Approximate values from a learned model for real and hypothetical materials (not calculations):

ML-DFT-r2SCAN run on tetragonal SnPt2LaSi [P4/nmm] finished: unscreened plasma energy of free electrons = 4.72 eV